Properties predicted by machine learning for materials that may not exist (not simulated directly).

With ML-r²SCAN, we obtain for LiY27B53 in P-6m2 an estimated Eg of 0.0 eV.

With ML-r²SCAN, we obtain for melt-quenched amorphous La-Al-Ta-O (cation ratio La:Al:Ta = 53:30:17) (remark: a learned potential made the glass) an estimated electronic gap counting tail states of 4.2 eV.

Calculations on O diffusion via vacancies in V2W4O17 in P-1 (ion charge: -2, path: the easiest) with ML-HSE06 on a learned potential's paths yield a migration energy barrier of 0.9 eV.

Calculations on ZrB12 in Fm-3m with ML-r²SCAN yield an average linear thermal expansion coefficient at 300 K of 5 10⁻⁶/K.